Estimated by a model fitted to DFT

| Crystal | Case | Method | Remark | Result |
|---|---|---|---|---|
| polar orthorhombic HfO2 | F interstitial and a single C atom replacing O on neighbouring sites | surrogate HSE06 | shallow levels aren't counted | ε(0/-1) referenced to the valence band edge 3.34 eV |
| 4H-SiC | sulfur substituting for carbon paired with selenium in place of one carbon atom | ML-estimated HSE06 | shallow levels aren't counted | location of ε(+4/+2) above the valence band edge 1.6 eV |